Values estimated by a neural network for real and hypothetical materials:

ML-r2SCAN run on ZrO2 with a Cd3Ga overlayer, with 4.5 interfacial O atoms per nm² (remark: a learned potential made the glass; this method failed a lab check) finished: effective gate work function φm,eff = 4.6 eV
ML-r2SCAN+U run on MgAlCrO4 (P-1) (remark: without LO-TO splitting) finished: top zone-centre optical mode = 733 cm^-1